# Output of a DFT surrogate for real and hypothetical materials

Zn0.46Al0.3Si0.24O1.39 glass | ML-r2SCAN+rVV10 (remark: a learned potential made the glass) | Young's modulus 95 GPa
Ni3Sn4(001)/AlInN2(010) [wurtzite (10-10)] | ML-r2SCAN+rVV10 (remark: this method failed a lab check) | work of separation 1.99 J/m²
C10H14O4 (C2), (010) surface | ML-r2SCAN+rVV10 | ionization energy 5.68 eV
PtRh5Hf2B (P4/mmm) | ML-r2SCAN, quasi-harmonic to first order | mean linear thermal expansion at 300 K by r2SCAN 7.7 10⁻⁶/K